A fitted model's guesses for known or invented materials

When amorphous 68.4ZrO₂·31.6Bi₂O₃ is calculated with ML-r2SCAN (remark: a learned potential made the glass), the static dielectric constant is 25.5. When an As₂Te₃(001) (C2/m)/RuSb₂(010) (Pnnm) junction is calculated with ML-r2SCAN+rVV10 (remark: this method failed a lab check), the interface separation energy is 0.68 J m⁻². When a (103) slab of tetragonal EuRu₂Ge₂ in I4/mmm is calculated with ML-r2SCAN, the surface energy γ is 1.43 J m⁻². We ran ML-HSE06 on AgPdBiO4 in Imma and found that its predicted electronic band gap is 0.94 eV. When Sc9Ag10Au5 in P4/mmm is calculated with ML-r2SCAN, the heat of formation is -0.45 eV atom⁻¹. We ran ML-r2SCAN+rVV10 on triclinic GaGe₂SbTe₆ in P1 and found that its average electron effective mass is 0.44 m₀. When V_Sb in triclinic Sr₈Bi₃SbTe₂ in P1 is calculated with ML-DD-RSH-CAM (remark: further charges may be stable), the charge-state transition level (0/−) referenced to the VBM is 1.74 eV. We ran ML-r2SCAN+rVV10 with HSE06 band edges on GeTe(111) (Fm3̄m) on K₂PdCl₆(111) (Fm3̄m) and found that its hole barrier from GeTe into K₂PdCl₆ is 1.97 eV. When SiO₂(100) (P4₁2₁2) on Nb₂O₅(100) (C2/c) is calculated with ML-r2SCAN+rVV10 with HSE06 band edges, the hole barrier from SiO₂ into Nb₂O₅ is -0.61 eV. We ran ML-r2SCAN+rVV10 on trigonal ordered Mg₀.₅Zn₀.₅Se in P3m1 (remark: without LO-TO splitting) and found that its ω_max(Γ) is 303 cm-1. When Hf at infinite dilution in bcc chromium metal is calculated with ML-r2SCAN, the enthalpy of solution from the pure element is 1.44 eV. When orthorhombic NaIrTeO₆ in Cmm2 is calculated with ML-HSE06, the high-frequency dielectric constant is 6.03. We ran ML-r2SCAN on tetragonal Rh₂IrGa₃ in P4/mmm and found that its rigidity modulus is 75 GPa. When rhombohedral LaAgPoO in R3̄m is calculated with ML-r2SCAN+rVV10, the average electron effective mass is 0.276 m₀. We ran ML-r2SCAN on cubic Al₄RhPd in F4̄3m and found that its Drude plasma frequency is 3.68 eV. We ran ML-r2SCAN on ZrNi in contact with GaP(001) and found that its interface energy per unit area is -0.49 J m⁻². When Ta_Ti in monoclinic bismuth titanate (Bi₄Ti₃O₁₂) in Pc is calculated with ML-HSE06 (remark: further charges may be stable), the charge-state transition level (+/0) referenced to the VBM is 3.36 eV. When amorphous Al51Si45Er4 oxide is calculated with an ML model of a learned potential, the density (d) is 2.71 g/cm³. We ran ML-r2SCAN+rVV10 with HSE06 band edges on SrCaSi(001) (Pnma) on BaS(100) (Fm3̄m), lattice match 2 and found that its hole barrier from SrCaSi into BaS is 2.68 eV. We ran ML-r2SCAN on monoclinic Sc₄Nb₃Bi₅Pb₄O₂₅ in P2₁ and found that its total (electronic + ionic) dielectric constant is 59.6. We ran ML-r2SCAN on a neutral N vacancy in NaHf3N4 in C2/m (N-rich) and found that its ΔEf is 4.14 eV. We ran ML-r2SCAN on Ta at infinite dilution in cubic elemental silver (Ag) in Fd3̄m and found that its enthalpy of solution from the pure element is 2.38 eV. We ran ML-r2SCAN on Ag4RhF7 in C2/m and found that its heat of formation is -1.35 eV atom⁻¹. We ran ML-r2SCAN with HSE06 band edges on interstitial Ge in Ba2Ge5N8 in Cc (in the growth that favours it most) (remark: further charges may be stable) and found that its defect formation energy at mid-gap is 3.60 eV. When ZrH on Cd2SeTe(001) is calculated with ML-r2SCAN with HSE06 band edges (remark: this method failed a lab check), the Ec − EF at the interface is -0.07 eV. We ran ML-HSE06 on monoclinic Na₂Ba₆Si₄O₁₅ in P2₁/c and found that its predicted electronic band gap is 6.11 eV. We ran ML-r2SCAN on a (101̄1) slab of rhombohedral ZrW₃C₄ in R3̄m and found that its surface energy γ is 2.95 J m⁻². When orthorhombic thallous hydroxide (TlOH) in Pmmn is calculated with ML-HSE06, the predicted electronic band gap is 1.84 eV. When Fe_Mg in trigonal SrMg₂As₂ in P3̄m1 is calculated with ML-r2SCAN+rVV10 with HSE06 band edges (remark: further charges may be stable), the charge-state transition level (+/0) referenced to the VBM is 0.48 eV. When tetragonal HgSiSb₂ in I4̄2d is calculated with ML-r2SCAN, the rigidity modulus is 26.6 GPa. We ran ML-r2SCAN+rVV10 on a SiTe₂(0001) (P3̄m1)/Te₂SO₇(010) (Pmn2₁) junction (remark: this method failed a lab check) and found that its interface separation energy is 0.13 J m⁻². When rhombohedral Ti₃Cr₅B₆C₂ in R3̄m is calculated with ML-r2SCAN, the predicted electronic band gap is 0.00 eV.